Estimated by a model fitted to DFT

Task: estimate the surrogate r2SCAN+rVV10 result for α-W(100)/CoSi2(110).
Answer: ideal work of separation (W_sep) 4.86 J/m^2